# A fitted model's guesses for known or invented materials (not first-principles results)

At the ML-r²SCAN+rVV10 level, the palladium telluride Pd<sub>3</sub>Te<sub>8</sub> (R-3) shows an optical absorption per unit volume of a small spherical particle in water between 400 and 700 nm of 16.4 μm²/μm³.
According to ML-r2SCAN, In<sub>2</sub>GeTe<sub>3</sub> (Imm2) has an optical absorption per unit volume of a small spherical particle in water between 400 and 700 nm of 10.7 μm²/μm³.
According to ML-r2SCAN, La2IrRhC (P4/mmm) has an optical absorption per unit volume of a small spherical particle in water between 400 and 700 nm of 17.2 μm²/μm³.
At the ML-r2SCAN level, Rh4Zn3Ca (R-3m) shows an optical absorption per unit volume of a small spherical particle in water between 400 and 700 nm of 20.8 μm²/μm³.
At the ML-r2SCAN level, BaRhAs2 (Cmcm) shows an optical absorption per unit volume of a small spherical particle in water between 400 and 700 nm of 21.0 μm²/μm³.
According to ML-r2SCAN, Y2Mg3ZnBi4 (P-4m2) has an optical absorption per unit volume of a small spherical particle in water between 400 and 700 nm of 10.6 μm²/μm³.
At the ML-r2SCAN level, UNbGe<sub>2</sub>Sb<sub>2</sub> (P4mm) shows an optical absorption per unit volume of a small spherical particle in water between 400 and 700 nm of 8.33 μm²/μm³.
At the ML-r2SCAN level, Ti<sub>3</sub>VGa<sub>6</sub>PtRh<sub>2</sub> (R-3m) shows an optical absorption per unit volume of a small spherical particle in water between 400 and 700 nm of 13.1 μm²/μm³.